Task: estimate the ML-r2SCAN result for Cr3Ni (P31).
Answer: intraband plasma frequency 1.44 eV

Task: estimate the ML-r2SCAN result for hexagonal CuCo6Ge5B (P-62m).
Answer: intraband plasma frequency 2.95 eV

Q: What does ML-r2SCAN give for hexagonal Al2Ta3P (P63/mmc)?
A: The intraband plasma frequency is 2.33 eV.

Q: What does ML-r2SCAN give for Ca2Si7 (P3m1)?
A: The intraband plasma frequency is 2.85 eV.

Task: estimate the ML-r2SCAN result for trigonal Zn2Pt2YBa (P-3m1).
Answer: intraband plasma frequency 4.31 eV

Q: What does ML-r2SCAN give for tetragonal In3PdRu2La3 (I4/m)?
A: The intraband plasma frequency is 2.87 eV.

Task: estimate the ML-r²SCAN+rVV10 result for Ga3Te2S2 (Pmma).
Answer: intraband plasma frequency 2.76 eV

Q: What does ML-r2SCAN give for MgHf3Zr4N8 (R-3m)?
A: The intraband plasma frequency is 6.20 eV.